compound & symmetry & functional & remark & minimum lattice thermal conductivity [W/m-K] \\
\hline
USi$_{4}$H$_{4}$C$_{4}$O$_{6}$ & C2/c & ML-r2SCAN+rVV10 & - & 1.01 \\
Mg2 S8 Zr3 & C2/m & ML-r2SCAN+rVV10 & - & 0.744 \\
Cu3 Ni13 Ru3 Y9 & P2$_{1}$/c & ML-r2SCAN & probably metallic, and in good metals electrons carry most of the heat & 0.87 \\
In1 Mg1 Sr6 & I4/mmm & ML-r2SCAN & probably metallic, and in good metals electrons carry most of the heat & 0.303 \\